These calculated values have been blurred a little, so none is exact

## hexagonal La2O3, F on the O sublattice as a nearest neighbour of Si at a site normally held by La
approximate HSE06 results
remark: some electrons of F_O–Si_La(-5) may be the host's own; F_O–Si_La(-5) may not be converged; the host may rearrange around F_O–Si_La(-5)
binding energy (positive if they attract) (F_O(-1) + Si_La(-1) + 3 e⁻ → F_O–Si_La(-5)): 2.3 eV